{"formula": "orthorhombic RaTi2O5", "sg": "Pnma, No. 62", "case": "N dopant on an O site", "xc": "ML-r2SCAN with HSE06 band edges", "remark": "further charges may be stable", "transition level above valence band (0/-1) [eV]": 1.95}
{"formula": "palladium in hexagonal close-packed cobalt at 850 K", "xc": "ML-r2SCAN", "free energy of segregation to grain boundaries [eV]": -0.26}
{"formula": "Co(0001) on W2B(101) (CuAl2 structure)", "xc": "ML-r2SCAN+rVV10", "remark": "this method failed a lab check", "work of separation [J/m²]": 4.86}
{"formula": "ZnMgTe (81.25% Zn)/GaAsSb (81.25% Sb) on a (110) GaSb substrate", "xc": "ML-HSE06 + SOC", "remark": "this method failed a lab check", "electron barrier from the first layer into the second [eV]": -0.92}
{"formula": "amorphous La52Si39Ta9 oxynitride with 40% N", "xc": "ML-r2SCAN", "remark": "a learned potential made the glass", "formation energy [eV/atom]": -2.56}
{"formula": "ZnMgSe (43.75% Zn)/In0.1875Al0.8125As0.1875Sb0.8125 on a (001) InP substrate", "xc": "ML-HSE06 + SOC", "remark": "this method failed a lab check", "hole barrier from the first layer into the second [eV]": -1.90}
{"formula": "Si0.53125Ge0.46875/Si0.28125Ge0.625Sn0.09375 on Si0.3125Ge0.6875(001)", "xc": "ML-HSE06 + SOC", "remark": "this method failed a lab check", "electron barrier from the first layer into the second [eV]": 0.24}
{"formula": "amorphous Sb14Te56S30", "xc": "an ML model of a learned potential", "density [g/cm³]": 5.08}
{"formula": "hexagonal PrBr3 (10-10)/orthorhombic Si2N2O (100) heterointerface, fit 2", "xc": "ML-r2SCAN+rVV10 with HSE06 band edges", "remark": "4f levels left out", "valence offset (film less substrate) [eV]": 0.71}
{"formula": "CrSi3 on amorphous HfO2", "xc": "ML-r2SCAN", "remark": "a learned potential made the glass", "unrelaxed work of separation [J/m²]": 1.77}
{"formula": "largely disordered W3Sr–HfO2 interface, interfacial oxygen 4.5 nm⁻²", "xc": "ML-r2SCAN", "remark": "a learned potential made the glass", "unrelaxed work of separation [J/m²]": 2.98}
{"formula": "amorphous Si₀.₆₆Hf₀.₃₁B₀.₀₃O₁.₉₈₅", "xc": "ML-r2SCAN+rVV10", "remark": "a learned potential made the glass", "density [g/cm³]": 4.13}